Approximate values: calculated results with some random noise added.

Density functional theory with approximate r²SCAN puts the ΔE_seg (deepest site) for the Cu host with Ru solute at T = 600 K at about -0.2 eV.
Approximate r²SCAN | the Ir host with Sr solute at T = 750 K | ΔE_seg (deepest site) | about -2.96 eV
At the approximate r²SCAN level, the ΔE_seg (deepest site) for Bi in Ag at 500 K is about -0.3 eV.
For the Ti host with Al solute at T = 800 K, the ΔE_seg (deepest site) expected from approximate r²SCAN is about -0.1 eV.
According to approximate r²SCAN, the ΔE_seg (deepest site) for Si in Ta at 650 K equals -1.5 eV.
Within approximate r²SCAN, the ΔE_seg (deepest site) for the Co host with Y solute at T = 450 K comes to about -3.13 eV.
The approximate r²SCAN result for the ΔE_seg (deepest site) of the W host with Li solute at T = 700 K is about -1.1 eV.
For reference, the approximate r²SCAN ΔE_seg (deepest site) for the Cu host with I solute at T = 800 K is -1.27 eV.
Approximate r²SCAN ΔE_seg (deepest site) for Cd in hcp Co at 400 K: -0.57 eV.
What does approximate r²SCAN give for the ΔE_seg (deepest site) of the Co host with Re solute at T = 450 K? about -0.36 eV.
We report the approximate r²SCAN ΔE_seg (deepest site) for the Pt host with Hg solute at T = 500 K as -0.74 eV.
